Estimates from a network trained on simulations for materials that may not exist

According to ML-r2SCAN, the (1 1 4) surface plane of tetragonal Ag3Pd4 (I4/mmm) has a specific surface energy of 1.3 J/m^2. At the ML-r2SCAN+rVV10 level, the (10-13) surface plane of trigonal W2Mn2TaSc4C8 (P3m1) shows a specific surface energy of 2.4 J/m^2.